According to ML-DD-RSH-CAM, a Mg-for-Ga substitution (MgGa) in monoclinic GaAlO$_3$ (space group No. 12) (remark: further charges may be stable) has a (-/0) level relative to the valence band maximum of 2.24 eV. At the ML-r2SCAN+rVV10 with HSE06 band edges level, cubic lithium sulfide (111) deposited on cubic aluminum phosphide (111)A shows a valence-band offset (Li$_2$S minus AlP) of -1.72 eV. At the ML-DFT-r2SCAN level, amorphous Si$_{0.58}$Al$_{0.34}$P$_{0.08}$O$_{1.87}$ (remark: a learned potential made the glass) shows a static relative permittivity ε$_r$ of 4.67. According to ML-r2SCAN+rVV10, amorphous Ni31As29Se40 (remark: a learned potential made the glass) has a Young's modulus of 34.8 GPa. At the ML-r2SCAN+rVV10 level, the (311) surface of Al2HgCl8 (space group C2/c) shows a surface energy of 0.11 J m-2. According to ML-r2SCAN with HSE06 band edges, a Tb-for-Sr substitution (TbSr) in orthorhombic SrLaInO$_4$ (space group No. 29) (remark: further charges may be stable; 4f levels left out) has a (-/0) level relative to the valence band maximum of 4.02 eV. At the ML-DFT-r2SCAN level, orthorhombic NiSc$_6$S$_4$ (space group No. 63) shows a bulk modulus B$_0$ of 98 GPa. According to ML-DFT-r2SCAN, cubic Pb$_2$Re$_2$O$_7$(111) (space group No. 227) has a surface energy of 0.73 J m-2. At the ML-HSEsol level, Hf2Mg3O10 (space group Pmn21) shows an ion-clamped dielectric constant of 3.30. At the ML-DFT-PBEsol level, Sc7Zn2InCu2Rh (space group R3m) shows a formation enthalpy of -0.41 eV/atom. At the ML-r2SCAN+rVV10 level, 2L-PNbS$_4$ (remark: this method failed a lab check) shows an interfacial work of separation of 0.257 J m-2. At the ML-DFT-r2SCAN level, tetragonal LaPd$_2$ (space group No. 129) shows an estimated VBM–CBM gap of 0.00 eV.